Surrogate-model predictions for real and hypothetical materials (not first-principles results):

When magnesium telluride/Hg0.0625Cd0.75Mg0.1875Se on CdTe(001) is calculated with ML-HSE06 with spin–orbit coupling (remark: this method failed a lab check), the hole barrier from the first layer into the second is -0.06 eV.

We ran ML-HSE06 on GaH32NO30 (P4/nbm) and found that its predicted band gap is 5.67 eV.

When tetragonal Ba8As5F (I-4, #82) is calculated with ML-r²SCAN+rVV10, the mean electron effective mass is 0.48 m_e.

We ran ML-r2SCAN on tetragonal Ir2ScSi2 (I4/mmm, #139) and found that its shear modulus is 104 GPa.

We ran an ML model of a dielectric-dependent hybrid with spin–orbit coupling on Sr0.5Ca0.5SnO3/K0.5Ag0.5NbO3 on SrTiO3(001) (remark: this method failed a lab check) and found that its electron barrier from the first layer into the second is -1.25 eV.

When hexagonal NiV2Cs6Se23 (P63cm, #185) is calculated with ML-r²SCAN+rVV10, the hole mass is 5.7 m_e.

We ran ML-r2SCAN on hexagonal AgBaAs (10-12) (P63/mmc, #194) and found that its adsorption energy of OH by r2SCAN is -0.95 eV.

We ran ML-r2SCAN on YGe3Sn (I4mm) and found that its plasma frequency is 5.28 eV.